These calculated values have been blurred a little, so none is exact

{"compound": "GaN", "system": "defect pair of substitutional arsenic on the nitrogen site and a gallium self-interstitial (As_{N}–Ga_{i})", "method": "approximate hybrid DFT (HSE06)", "binding energy (positive if they attract) (As_N(0) + Ga_i(+3) → As_N–Ga_i(+3)) [eV]": 0.75}
{"compound": "HfO2", "space_group": "Pca21", "system": "N on O's site next to interstitial H", "method": "approximate hybrid DFT (HSE06)", "binding energy (positive if they attract) (Fermi level at mid-gap) [eV]": 0.92}
{"compound": "monoclinic ZrO2", "system": "tungsten diffusing interstitially, net charge +6", "method": "approximate DFT (r2SCAN)", "remark": "r2SCAN's barrier changed by -0.81 eV from the smaller supercell to the larger, so it may not be converged in the cell's size; The r2SCAN search in 96 sites also met a path whose top is at only about 2.0 eV", "migration barrier (along [1 0 1]) [eV]": 2.14}
{"compound": "wurtzite AlN", "space_group": "P63mc", "system": "B on Al's site next to Sc on Al's site", "method": "approximate hybrid DFT (HSE06)", "transition level above valence band (+1/0) [eV]": 0.65}
{"compound": "Si", "system": "defect pair of a substitutional boron dopant and a substitutional gallium dopant (BSi–GaSi)", "method": "approximate hybrid DFT (HSE06)", "transition level above valence band (-1/-2) [eV]": 0.39}
{"compound": "4H-SiC", "space_group": "P63mc", "system": "defect pair of substitutional phosphorus on the carbon site and interstitial fluorine (P_{C}–F_{i})", "method": "approximate hybrid DFT (HSE06)", "remark": "P_C–F_i(+2) is lower with its parts further apart", "transition level above valence band (+2/0) [eV]": 0.06}
{"compound": "corundum (Al2O3)", "system": "defect pair of substitutional lanthanum on the aluminum site and interstitial copper (La_{Al}–Cu_{i})", "method": "approximate hybrid DFT (HSE06)", "remark": "the host may rearrange around La_Al–Cu_i(-1); the host may rearrange around Cu_i(-1)", "binding energy (positive if they attract) (La_Al(0) + Cu_i(-1) → La_Al–Cu_i(-1)) [eV]": 0.84}
{"compound": "InGaZnO4", "space_group": "P2/m", "system": "defect pair of substitutional nitrogen on the oxygen site and a gallium-site vacancy (NO–VGa), an ordered alloy", "method": "approximate hybrid DFT (HSE06)", "remark": "the host may rearrange around N_O–v_Ga(+2); the host may rearrange around N_O(+2); the host may rearrange around v_Ga(0); v_Ga can rearrange into a lower defect", "binding energy (positive if they attract) (N_O(+2) + v_Ga(0) → N_O–v_Ga(+2)) [eV]": 6.04}
{"compound": "α-quartz SiO2", "system": "defect pair of substitutional nitrogen on the oxygen site and substitutional sulfur on the oxygen site (NO–SO)", "method": "approximate hybrid DFT (HSE06)", "remark": "the host may rearrange around N_O–S_O(+2)", "binding energy (positive if they attract) (N_O(+1) + S_O(+1) → N_O–S_O(+2)) [eV]": 1.85}
{"compound": "molybdenite (MoS2)", "space_group": "P63/mmc", "system": "defect pair of a sulfur-site vacancy and a sulfur-site vacancy (VS–VS)", "method": "approximate hybrid DFT (HSE06)", "binding energy (positive if they attract) (between neutral defects) [eV]": 0.14}
{"compound": "anatase TiO2", "system": "defect pair of substitutional aluminum on the titanium site and substitutional niobium on the titanium site (AlTi–NbTi)", "method": "approximate hybrid DFT (HSE06)", "remark": "the host may rearrange around Al_Ti–Nb_Ti(+2)", "transition level above valence band (+2/+1) [eV]": 0.83}